Estimates for ideal, clean interfaces

With ML-r2SCAN+rVV10, we obtain for I41/amd GdVO4(110) on P-3m1 CaMg2N2(0001) a work per unit area to separate the interface into two free surfaces of 1.07 J/m².

Calculations on Fm-3m TiN(100) on R-3m MoB2(01-12) with ML-r2SCAN+rVV10 yield a work per unit area to separate the interface into two free surfaces of 2.75 J/m².

Calculations on rhombohedral RbTbS2 (0001) on top of monoclinic LaNbO4 (22-1) with ML-r2SCAN+rVV10 yield a work per unit area to separate the interface into two free surfaces of 0.26 J/m².

With ML-r2SCAN+rVV10, we obtain for a Cr (110)/Ta2Si (112) stack (remark: this method has passed no lab check, and failed one on pairs that react) a reversible work per unit area to separate the interface into two free surfaces of 4.09 J/m².

Calculations on hexagonal MoSe2 (0001) on top of cubic PbSe (111) with ML-r2SCAN+rVV10 yield a work per unit area to separate the interface into two free surfaces of 0.28 J/m².

Calculations on WC-type ZrTe (10-10) on top of orthorhombic Ag3Sn (001) with ML-r2SCAN+rVV10 yield a work per unit area to separate the interface into two free surfaces of 0.65 J/m².

With ML-r2SCAN+rVV10, we obtain for tetragonal FePd (101) on top of trigonal Co2AlSi2 (11-20) a work per unit area to separate the interface into two free surfaces of 3.6 J/m².

With ML-r2SCAN+rVV10, we obtain for hexagonal NbB2 (0001) on top of CsCl-type TmTl (110) a work per unit area to separate the interface into two free surfaces of 3.36 J/m².